Machine-learning estimates, not calculations

wurtzite AlN, nearest-neighbour configuration of a single C atom replacing N and interstitial Cl
functional: ML-HSE06
pair binding energy at total charge +2: 0.95 eV

GaSb [F-43m], +2 state of Be atom at an interstitial site, zinc-blende
functional: ML-predicted HSE06
migration barrier: 0.6 eV

bixbyite Y2O3, nearest-neighbor pair of a C interstitial and a missing O atom
functional: ML-predicted HSE06
E_B (neutral): 2.91 eV

beta-Ga2O3 [C2/m], complex of zirconium on the gallium site and zirconium replacing a gallium atom
functional: estimated HSE06
association energy for Zr_Ga(+1) + Zr_Ga(+1) → Zr_Ga–Zr_Ga(+2): -0.31 eV

beta-Si3N4 [P63/m], substitutional Si on the N site next to substitutional Zn on the Si site
functional: ML-predicted HSE06
defect-pair binding energy for Si_N(+2) + Zn_Si(0) + h⁺ → Si_N–Zn_Si(+3): 7.02 eV

HfSiO4 [I41/amd], P replacing an O atom beside an Ag atom occupying a Hf site
functional: surrogate HSE06
remark: shallow levels aren't counted
transition level below conduction band (+4/+2): 5.66 eV

monoclinic ZrO2, Na in interstitial configuration in the +1 charge state
functional: estimated r2SCAN
kinetic barrier to long-range diffusion: 2.36 eV

TaN, vacancy-assisted Sc on Ta sites (with V_Ta), WC-type
functional: ML-r2SCAN
migration barrier: 3.73 eV

diamond cubic Si [Fd-3m], interstitial Ni directly beside the Co interstitial
functional: ML-predicted HSE06
remark: shallow levels aren't counted
location of ε(+1/0) above the valence band edge: 1.02 eV

zinc-blende ZnS, substitutional Na on the Zn site paired with W substituting for Zn at nearest-neighbour distance
functional: ML-HSE06
binding energy associated with Na_Zn(-1) + W_Zn(0) → Na_Zn–W_Zn(-1): 0.14 eV

alpha-quartz GeO2 [P3121], sulfur substituting for oxygen beside substitutional sulfur on the oxygen sublattice
functional: surrogate HSE06
stabilization energy of the pair in S_O(0) + S_O(+1) → S_O–S_O(+1): 0.87 eV

m-HfO2, O in place of one Hf atom paired with a Se_O substitution
functional: ML-HSE06
remark: shallow levels aren't counted
ε(+6/+4) referenced to the valence band edge: 0.56 eV

zinc-blende GaAs, C(i) with charge -2
functional: ML-r2SCAN
migration barrier: 1.04 eV

hexagonal La2O3, nearest-neighbour pair of a vacancy left by a missing La atom and S substituting for O
functional: ML-predicted HSE06
binding energy for E_F pinned at mid-gap: 1.22 eV

alpha-Al2O3, vacant O site beside Se replacing an O atom
functional: ML-predicted HSE06
remark: shallow levels aren't counted
ε(0/-1) − E_V: 7.39 eV

Cu2O, Pt_i with charge 0, cuprite
functional: estimated r2SCAN
activation energy for migration: 0.56 eV